Estimates from a network trained on simulations for materials that may not exist

## ZrGe2O4 (space group P4_2/mbc)
ML-HSE06 hybrid DFT results
estimated bandgap energy: 3.06 eV

## InTaO4 (−111) covered by Ag (111)
ML-r2SCAN+rVV10 with HSE06 band edges results
Schottky barrier to the conduction band: 2.15 eV

## TiB (101) covered by Pd (001)
ML-r2SCAN+rVV10 results
remark: this method failed a lab check
work of separation (WoS): 4.59 J/m2

## Si5Sn4Sb6Se8S15 (space group P222)
ML-r2SCAN meta-GGA results
clamped-ion permittivity ε∞ computed with the r2SCAN functional: 7.77

## FeSeS (space group P2_1/c)
ML-r2SCAN meta-GGA results
clamped-ion permittivity ε∞ computed with the r2SCAN functional: 17.2

## Fm-3m HoS(100) on P63mc AlN(11-20)
ML-r2SCAN+rVV10 with HSE06 band edges results
remark: this method failed a lab check; 4f levels left out
Schottky barrier to the conduction band: 1.98 eV

## AuPb3 on a Ga2AsSb (110) substrate
ML-r2SCAN with HSE06 band edges results
remark: this method failed a lab check
Schottky barrier to the conduction band: 0.30 eV

## amorphous Fe85B7P8
ML-r2SCAN meta-GGA results
remark: a learned potential made the glass
material density: 7.32 g/cc

## Ti7C6 (space group P-1), (2-15) surface
ML-r2SCAN meta-GGA results
E_vac − EF: 3.97 eV

## W2RuN4Se2 (space group P21/m)
ML-HSE06 hybrid DFT results
estimated bandgap energy: 0.14 eV

## tetragonal CoPt (101)/rhombohedral Bi2Se3 (0001) stack
ML-r2SCAN+rVV10 with HSE06 band edges results
remark: this method failed a lab check
Schottky barrier to the conduction band: -0.75 eV

## NH4CsPO3F·H2O (space group Pc)
ML-r2SCAN and r2SCAN+rVV10 results
ε(0): 5.90